Estimates for ideal, clean interfaces

Formula & Functional & Remark & Work of separation per unit area [J/m^2] \\
\hline
I-4 ZnAl2Te4(100) on F-43m TiNiSn(100) & ML-r²SCAN+rVV10 & - & 1.4 \\
cubic Co(110)/trigonal Ac$_{2}$O$_{3}$(01$\bar{1}$1) interface & ML-r²SCAN+rVV10 & this method failed a lab check: work of separation & 1.4 \\
cubic Pb(100)/cubic HgF$_{2}$(111) interface & ML-r²SCAN+rVV10 & this method failed a lab check: work of separation & 1.4 \\
P42/nmc Nb4O5(201) on P-3m1 TiTe2(0001) & ML-r²SCAN+rVV10 & - & 0.8 \\